Values estimated by a neural network for materials that may not exist:

Compound & Symmetry & Case & Method & Remark & Result \\
\hline
tetragonal Ti2FeGe & P4/mmm, tetragonal & - & ML-DFT-r2SCAN & - & electronic density of states at the Fermi level N(EF) 0.55 per eV per atom \\
monoclinic Sr7Ti2Fe8O25 & C2/c, monoclinic & - & ML-r2SCAN+U & - & Curie-Weiss temperature θCW 13 K \\
orthorhombic Cs5K5Rb2Rh6F30 & Aem2, orthorhombic & - & ML-HSE06+D3 & - & estimated minimum direct band gap 3.6 eV \\
tetragonal Bi2YScO6 & P-4, tetragonal & at a temperature of 300 K & ML-DFT-r2SCAN & - & heat-capacity-weighted anharmonic phonon linewidth as a percentage of frequency 5.2 \\
monoclinic CsNaCdO2 & C2/c, monoclinic & - & ML-r2SCAN shifted to the HSE06 gap & - & estimated absorption threshold measured from the band-gap energy 0.09 eV \\
SnGaF6 & R-3 & - & ML-r2SCAN+U & - & longitudinal sound velocity 3.4 km/s \\
NdBiSn2O7 & P-62c & - & ML-DFT-HSE06 & 4f levels left out & estimated minimum vertical band gap in the presence of SOC 3.7 eV \\
tetragonal Zn5TeS4 & I-4m2, tetragonal & - & ML-r2SCANh & - & mean atomic volume 21 Å³/atom \\
parsonsite (Pb2UO2(PO4)2) & - & (111) facet, from the bulk band edges & ML-DFT-r2SCAN & - & CBM depth below vacuum 4.8 eV \\
rhombohedral ScHf4O8 & R-3m, rhombohedral & - & ML-DFT-r2SCAN & - & E_coh 7.4 eV per atom \\
monoclinic K4MnAs2S8 & Cm, monoclinic & - & ML-r2SCAN+rVV10 shifted to the HSE06 gap & - & optical absorption edge at 10 μm⁻¹ (direct transitions only) 3.6 eV \\
Ta6WFe5 & Cmmm & - & ML-DFT-r2SCAN & - & bulk resistivity × electron mean free path 14 ×10⁻¹⁶ Ω m² \\
BiAsS3 & P21/c & - & ML-r2SCAN+rVV10 & - & ρ_calc 5.2 g/cm3 \\
orthorhombic Ag2SnTe2Se & Cmc21, orthorhombic & - & ML-r2SCAN+rVV10 and r2SCAN & - & maximum thickness-mode electromechanical coupling coefficient k_t² 0.4 % \\
CdGeN2 & I-42d & Ce on Ge's site & ML-DFT-HSE06 & further charges may be stable & trap depth Ec − Et (+1/0) 1.5 eV \\
monoclinic PdAg4 & C2/m, monoclinic & - & ML-DFT-r2SCAN & - & bulk modulus (K) 116 GPa \\